These calculated values have been blurred a little, so none is exact

According to approximate HSE, C on O's site next to Ca on Hf's site in monoclinic HfO2 (space group P21/c) (remark: the host may rearrange around C_O–Ca_Hf(+4)) has a charge-state transition level (2+/4+) referenced to the VBM of 2.94 eV.

According to approximate HSE, a substitutional magnesium impurity at the aluminum site complexed with a substitutional fluorine impurity at the oxygen site (Mg_Al–F_O) in theta-aluminum oxide (space group C2/m) has a binding energy Eb (F_O′ + Mg_Al′ → (F_O-Mg_Al)′′, energy cost of separating the pair) of 0.44 eV.

According to approximate HSE, S on N's site next to interstitial N in wurtzite GaN (space group P63mc) (remark: S_N–N_i(+4) has rearranged away from the named sites; S_N–N_i(+4) may not be converged) has a binding energy Eb (S_N^{•} + N_i^{•••} → (S_N-N_i)^{••••}, energy cost of separating the pair) of -1.93 eV.

At the approximate HSE level, O on C's site next to O on C's site in 3C-SiC (space group F-43m) shows a binding energy Eb (O_C^{••} + O_C^{••} → (O_C-O_C)^{••••}, energy cost of separating the pair) of -1.66 eV.